Source of all values: a machine-learned model estimating the named method's output, not calculations or measurements. Some random noise has been added.

The predicted association energy (energy released on pairing, with all species neutral) for the first-neighbour pair formed by Ca on the In sublattice and substitutional W on the In site in In2O3, using surrogate HSE06, is 2.36 eV.
The entry for Se substituting for Ge at the interface of NiGe (MnP type) on Ge(001) (remark: an idealized interface) records the surrogate r2SCAN segregation energy per dopant atom as -2.47 eV.
The work of separation after relaxation for Cu(111) on β-gallia-type Ga2O3(100) with a sheet density of 1.1e15 O atoms per cm² between them (remark: this method failed a lab check: a work of adhesion's change between two substrates), according to surrogate r2SCAN+rVV10, is about 1.0 J/m2.
Surrogate r2SCAN best-site segregation energy for Co at an interstitial site at the interface that Ge(001) forms with amorphous Tm0.9Zn0.1O1.45 (remark: an idealized interface; a learned potential made the glass): about -2.8 eV.
For Sb on the O sublattice with substitutional Ta on the In site as its nearest neighbour in crystalline InGaZnO4, with Ga and Zn ordered in rows (remark: all defects neutral), we find the surrogate HSE06 pairwise binding energy to be 0.7 eV.
With exchange and correlation described by surrogate HSE06, the pair stabilization energy (energy saved by combining two neutral defects into a neutral complex) for the nearest-neighbour configuration of In occupying one Ga site and the Nb_i defect in GaSb is 0.36 eV.
Our surrogate HSE06 estimate of the trapping energy (energy released when the neutral cluster binds one more neutral interstitial) for interstitial Cu trapped by a complex of one vacancy and one P on adjoining lattice sites in Si is 4.10 eV.
The relaxed work of separation (cost per unit area of detaching the film, with the impurity on the more favourable face) that surrogate r2SCAN assigns to Pd(111) on α-cristobalite-type SiO2(101) with H impurities at 3.7e14 cm⁻² where the two meet (remark: not checked against measurements) is 0.26 J/m2.
The surrogate HSE06 number for the binding energy (energy released when two neutral defects form a neutral pair) of a single N atom replacing Mo immediately neighbouring a single Li adatom in monolayer MoTe2 is about 2.3 eV.
Property: pairwise binding energy; system: a monovacancy adjacent to substitutional Y on the Ge site in germanium (remark: all defects neutral); surrogate HSE06 value: 2.9 eV.
Question: For the Re(0001)/Mo2C(111) (ζ-Fe2N structure) junction incorporating N at 8.2 atoms per nm² (remark: not checked against measurements), what is the relaxed separation work (lower of the values for leaving the impurity on the film or on the substrate) in surrogate r2SCAN? Answer: 2.8 J/m².
Next is the amorphous Hf2La2O7/Si(001) heterointerface hosting one Zr atom in an interstitial position (remark: an idealized interface; a learned potential made the glass), where surrogate r2SCAN puts the bulk-to-interface segregation energy at about -1.4 eV.
Using surrogate HSE06, we find that the association energy (energy released on pairing, with all species neutral) for the Hf_Ge substitutional defect and a single Na atom replacing Ge on neighbouring sites in Ge (Fd-3m) is about 2.2 eV.
The entry for the O_Ge substitutional defect and Na at an interstitial site on neighbouring sites in SiGe records the surrogate HSE06 binding energy (drop in energy from two distant neutral defects to one neutral pair) as 1.24 eV.
Going by surrogate r2SCAN, the segregation energy for the N-on-Si substitution placed at the Ru-on-Si(110) interface (remark: an idealized interface) should be about -3.5 eV.
Question: For Ge containing substitutional Ba and Be substituting for Ge as nearest neighbours, what is the neutral-state binding energy in surrogate HSE06? Answer: 1.2 eV.
For the nearest-neighbour configuration of an interstitial Nb atom and substitutional W on the Si site in 3C-SiC (remark: all defects neutral), the defect-defect binding energy expected from surrogate HSE06 is about 2.54 eV.
